Estimated by a model fitted to DFT

Formula; Functional; Remark; Work of separation [J/m²]
Pnma CsPbBr3(010) on F-43m ZnSe(110); ML-predicted r²SCAN+rVV10; -; 0.4
R-3m NaLuS2(0001) on I-42m Ag2BaGeS4(100); ML-predicted r²SCAN+rVV10; -; 0.3
cubic LaZn(111) on hexagonal BaAl₂O₄(0001); ML-predicted r²SCAN+rVV10; this method failed a lab check: work of separation; 2.4
hexagonal Mo₂GaC(0001) on tetragonal CoGa₃(111); ML-predicted r²SCAN+rVV10; -; 4.1
hexagonal BeO(101̄0) on rhombohedral MgCN₂(011̄2); ML-predicted r²SCAN+rVV10; -; 0.5
tetragonal V₈N(110) on hexagonal ScB₂(101̄1); ML-predicted r²SCAN+rVV10; -; 4.1
tetragonal Ba₂ZnN₂(110) on orthorhombic Ba₂ZnBi₂(110); ML-predicted r²SCAN+rVV10; -; 0.6
cubic V₃Sb(110) on orthorhombic PtGe₂(110); ML-predicted r²SCAN+rVV10; -; 4.5
cubic BN(110) on orthorhombic Rh₂O₃(100); ML-predicted r²SCAN+rVV10; -; 1.6
Nb(110) on OsO2(101) (rutile structure); ML-predicted r²SCAN+rVV10; this method has passed no lab check, and failed one on pairs that react; 4.6
P6/mmm YB2(10-10) on Imm2 Cu2GeTe3(121); ML-predicted r²SCAN+rVV10; -; 2.5
tetragonal Sn(101) on cubic Cs(110); ML-predicted r²SCAN+rVV10; -; 0.8
Fm-3m PbS(100) on R-3m LaCuO2(01-12); ML-predicted r²SCAN+rVV10; -; 0.6
tetragonal MnIr(110) on tetragonal Ba₂CaWO₆(110); ML-predicted r²SCAN+rVV10; this method failed a lab check: work of separation; 1.8
cubic Ag(100) on orthorhombic CsPbBr₃(010); ML-predicted r²SCAN+rVV10; this method failed a lab check: work of separation; 0.7
rhombohedral NaTlO₂(101̄4) on cubic RbCl(100); ML-predicted r²SCAN+rVV10; -; 0.3
orthorhombic YSi(010) on hexagonal Ti₂AlN(101̄0); ML-predicted r²SCAN+rVV10; -; 1.3
P-6m2 InSe(0001) on Pnma BaI2(001); ML-predicted r²SCAN+rVV10; -; 0.2
rhombohedral Y₂C(101̄4) on cubic Ag(100); ML-predicted r²SCAN+rVV10; -; 1.8
cubic ScB₁₂(110) on cubic HoMg(110); ML-predicted r²SCAN+rVV10; -; 3.9
orthorhombic BaPd(010) on hexagonal Re(0001); ML-predicted r²SCAN+rVV10; -; 1.8
hexagonal AuSn(101̄0) on monoclinic ZrTe₃(001); ML-predicted r²SCAN+rVV10; -; 0.6
Ca(111) on Na2O(111) (antifluorite structure); ML-predicted r²SCAN+rVV10; this method failed a lab check: a work of adhesion's change between two substrates; 0.4
cubic AuZn(100) on cubic BP(110); ML-predicted r²SCAN+rVV10; this method failed a lab check: work of separation; 2.1
tetragonal MnPt(001) on cubic RbF(100); ML-predicted r²SCAN+rVV10; this method failed a lab check: work of separation; 0.6
Zn(0001)/MoB(110); ML-predicted r²SCAN+rVV10; this method has passed no lab check, and failed one on pairs that react; 2.5
tetragonal BaTiO₃(100) on tetragonal LaCuOS(102); ML-predicted r²SCAN+rVV10; -; 1.5
TaN(101̄0) (P6̄m2) on hexagonal Ru(101̄1); ML-predicted r²SCAN+rVV10; -; 3
RuAl(110)/Al-ended Ta₂AlC(0001); ML-predicted r²SCAN+rVV10; this method has passed no lab check, and failed one on pairs that react; 4.2
I-43d Cu15Si4(110) on Pm-3m Ni3Si(110); ML-predicted r²SCAN+rVV10; -; 4.3
Pm-3m ZrRu(100) on P63/mmc TiSe(10-10); ML-predicted r²SCAN+rVV10; -; 3
cubic Pd₁₃Te₃(111) on hexagonal BN(0001); ML-predicted r²SCAN+rVV10; this method failed a lab check: work of separation; 0.7